{"formula": "TaNb₄Au₈", "sg": "P6₃/mmc", "xc": "ML-DFT (r2SCAN)", "interconnect figure of merit ρλ [×10⁻¹⁶ Ω m²]": 22}
{"formula": "CaS(AsO₄)₂", "sg": "P2₁/m", "xc": "ML-r2SCAN+U", "Debye temperature T_D [K]": 336}
{"formula": "CoTlTaO₆", "sg": "P3̄1c", "xc": "ML-r2SCAN+U", "constant-volume specific heat capacity at 298 K [J/(g K)]": 0.31}
{"formula": "anticotunnite Mg₂Ge", "case": "neutral germanium vacancy defect, Ge-rich", "xc": "ML-DFT (r2SCAN)", "ΔE_f without atomic relaxation [eV]": 2.3}
{"formula": "CeAg₂Cl₈", "sg": "C2/m", "xc": "ML-r2SCAN+rVV10 shifted to the HSE06 gap", "photon energy at which the direct absorption coefficient reaches 1 μm⁻¹ [eV]": 2.5}
{"formula": "LaAl₃O₆", "sg": "C2/c", "xc": "ML-HSE06, of the electrons alone, at long wavelengths", "index of refraction": 1.7}
{"formula": "CsLa₁₂Gd₂Cu₂Sb₈", "sg": "P6̄", "xc": "ML-DFT (r2SCAN)", "Debye temperature T_D [K]": 203}
{"formula": "In₁₆Co₂NiPdRu", "sg": "Immm", "xc": "ML-DFT (r2SCAN)", "spin polarization at E_F [%]": -5}
{"formula": "ordered Sr₁.₅Ca₁.₅Ga₃N₅", "sg": "P1̄", "xc": "ML-DFT (r2SCAN)", "Θ_D from the first moment of the phonon DOS [K]": 617}
{"formula": "Sr3CaTl2Au6", "sg": "P-4m2", "xc": "ML-DFT (r2SCAN)", "formation energy with SOC [eV per atom]": -0.6}
{"formula": "Ti₂SiN₃", "sg": "P4̄m2", "xc": "ML-DFT (r2SCAN)", "reflectivity at 633 nm [%]": 55}
{"formula": "Mg₃Zn₁₄CO₁₉", "sg": "Pna2₁", "xc": "ML-r2SCAN+rVV10", "hole mass parallel to the c-axis [m₀]": 5}
{"formula": "BaZrIn₂", "sg": "R3̄m", "xc": "ML-r2SCAN+rVV10", "Young's modulus E [GPa]": 51}
{"formula": "LiGaNb₂O₇", "sg": "C2", "xc": "ML-DFT (r2SCAN)", "predicted V(dE_g/dV) [eV]": -1.6}
{"formula": "ordered Al₀.₅In₀.₅Te₀.₅Se₀.₅", "sg": "R3m", "xc": "ML-r2SCAN+rVV10", "longitudinal wave speed c_L [km/s]": 2.9}
{"formula": "Ca₂NiWGe₂", "sg": "Amm2", "xc": "ML-DFT (r2SCAN)", "localized surface plasmon resonance quality factor −ε_1/ε_2 at 633 nm": 0.0}